Formula  Space group  System  Theory  Monoisotopic lattice thermal conductivity [W m-1 K-1]
K2ZnF4  C2/m  at 300 K  ML-r2SCAN+U  1.49